| formula | functional | remark | tensile modulus [GPa] |
|---|---|---|---|
| amorphous WSbTeS (atomic ratio W:Sb:Te:S = 9:55:10:26) | ML-r2SCAN+rVV10 | a learned potential made the glass | 28.8 |
| amorphous Pb₁₄.₉Al₁₂.₆W₉.₇O₆₂.₈ | ML-r2SCAN+rVV10 | a learned potential made the glass | 43.2 |